R-3m Bi2Se3(0001) on P-3m1 Mg3Nb6O11(11-20)
functional: ML-r2SCAN+rVV10 with HSE06 band edges
valence offset (film less substrate): -0.61 eV

CaZn4S5 (I-4), S on Zn's site
functional: ML-r2SCAN+rVV10 with HSE06 band edges
remark: further charges may be stable
transition level above valence band (+1/0): 0.79 eV

trigonal lanthanum gallium vanadium oxide (LaGaV2O8) (P-3m1), (01-16) surface
functional: ML-RPBE
adsorption energy of N by RPBE: 2.69 eV

rhombohedral CTe (R3m), at 300 K
functional: ML-r2SCAN+rVV10
isotopically pure lattice thermal conductivity: 28.1 W/(m K)

trigonal MgGa5Al intermetallic (P-31m)
functional: ML-r²SCAN
predicted band gap: 0.00 eV

TiCu2Al on InP(001)
functional: ML-r2SCAN with HSE06 band edges
remark: this method failed a lab check
electron barrier: 0.21 eV

triclinic Cr2Mn3Ce5As3P2N5 (P-1)
functional: ML-HSE06
predicted band gap: 0.00 eV

SrU2S5 (P21/c)
functional: ML-r²SCAN
energy of formation: -2.03 eV/atom

Rh5Al2B (Pbam)
functional: ML-r²SCAN
bulk modulus: 235 GPa

bilayer SnBi2Se4
functional: ML-r2SCAN+rVV10
remark: this method failed a lab check
work of separation: 0.297 J/m²

Al14ZnFe3Si4Ge42 (Amm2)
functional: ML-r²SCAN
plasma frequency: 1.22 eV

monoclinic CaSnP2O8 (C2/m)
functional: ML-r²SCAN
remark: without LO-TO splitting
top optical phonon: 1212 cm-1